## Ca3B2N4 (P212121)
ML-r2SCAN+rVV10 results
bulk modulus: 85 GPa

## SnBa2Rb4GeTe8 (P2_12_12_1)
ML-HSE06 results
estimated band gap: 1.50 eV